Formula; Space group; Functional; Static dielectric constant ε_0
H1 N3 Si2; Cmc2_1; ML-r²SCAN; 6.8